# Surrogate-model predictions for known or invented materials

Crystal	Symmetry	Functional	Remark	Minimum lattice thermal conductivity [W/(m K)]
orthorhombic CaO4SnZn	No. 74	ML-r2SCAN+U	-	1.10
Hf4ZrRu5	P4/mmm	ML-r2SCAN meta-GGA	probably metallic, and in good metals electrons carry most of the heat	0.92
Hf2GeC	R3m	ML-r2SCAN meta-GGA	probably metallic, and in good metals electrons carry most of the heat	0.98
Ti6Sb2P3Te	C2/m	ML-r2SCAN meta-GGA	probably metallic, and in good metals electrons carry most of the heat	1.02
(H3O)Na(HCrO4)2	P21/c	ML-r2SCAN+rVV10	-	0.96
orthorhombic F7HgLiMn	No. 47	ML-r2SCAN+U+rVV10	-	0.822
tetragonal Sb2Sc2SnY4	No. 107	ML-r2SCAN meta-GGA	probably metallic, and in good metals electrons carry most of the heat	0.614
monoclinic Ni7P4Zn3	No. 8	ML-r2SCAN meta-GGA	probably metallic, and in good metals electrons carry most of the heat	1.22
cubic In6Mo6S	No. 227	ML-r2SCAN meta-GGA	probably metallic, and in good metals electrons carry most of the heat	0.768
tetragonal GaMgRu10Ta8	No. 119	ML-r2SCAN meta-GGA	probably metallic, and in good metals electrons carry most of the heat	0.93
orthorhombic Fe3Pd5	No. 65	ML-r2SCAN meta-GGA	probably metallic, and in good metals electrons carry most of the heat	0.96
Ca6PrMn(BO3)6	P-1	ML-r2SCAN+U	-	1.53